In7AlO12 (indium aluminum oxide) (space group C2/c, No. 15), 300 K | ML-r²SCAN | constant-volume volumetric heat capacity ρc_v 2.6 MJ/(m³ K)
KSnIO6 (space group P6_322, No. 182), 300 K | ML-r²SCAN | constant-volume volumetric heat capacity ρc_v 1.9 MJ/(m³ K)
AgAuO2 (silver gold oxide) (space group I4_122, No. 98), 300 K | ML-r²SCAN | constant-volume volumetric heat capacity ρc_v 2.3 MJ/(m³ K)
Gd7Y7Sc2O24 (gadolinium yttrium scandium oxide) (space group P-1, No. 2), 300 K | ML-r²SCAN | constant-volume volumetric heat capacity ρc_v 2.3 MJ/(m³ K)
O5Ge3 (space group I4/mcm, No. 140), 300 K | ML-r²SCAN | constant-volume volumetric heat capacity ρc_v 2.6 MJ/(m³ K)
Sb2FeSeO6 (space group P-1, No. 2), 300 K | ML-r²SCAN+U | constant-volume volumetric heat capacity ρc_v 2.3 MJ/(m³ K)
Mn3MoO6 (manganese molybdenum oxide) (space group R-3, No. 148), 300 K | ML-r²SCAN+U | constant-volume volumetric heat capacity ρc_v 2.9 MJ/(m³ K)
PdGeF6 (space group P-31c), at 300 K | ML-r²SCAN | constant-volume volumetric heat capacity ρc_v 2.7 MJ/(m³ K)
HfSnO4 (space group I-4m2), at 300 K | ML-r²SCAN | constant-volume volumetric heat capacity ρc_v 2.3 MJ/(m³ K)
Gd3H6AuBr3O7 (space group P-1, No. 2), 300 K | ML-r²SCAN+rVV10 | constant-volume volumetric heat capacity ρc_v 2.0 MJ/(m³ K)
Be2Sb2O7 (space group Fd-3m), at 300 K | ML-r²SCAN | constant-volume volumetric heat capacity ρc_v 2.7 MJ/(m³ K)
YMn2S4 (yttrium manganese sulfide) (space group P-1, No. 2), 300 K | ML-r²SCAN | constant-volume volumetric heat capacity ρc_v 1.8 MJ/(m³ K)